Estimates, from a fitted model

# ML-estimated fundamental band gap [eV]; ML-estimated Young's modulus [GPa]
Mn0.04Fe0.96CuO2 is 1.29, 130
KAl0.21Te1.79O6 is 1.96, 110
Cs6W2Se7 is 2.14, 17
NaBr0.97I0.03 is 6.74, 28
Sc3Ag9W2Se13 is 0.96, 46
Y2TiO5 is 4.01, 180
YLiGeS4 is 3.03, 58
CuC3N4H6Br is 2.91, 21